# ML estimates for real and hypothetical materials

| formula | method | remark | work of separation [J m⁻²] |
|---|---|---|---|
| Ni (001)/W₂C (111) stack | ML-r2SCAN+rVV10 | this method failed a lab check | 4.2 |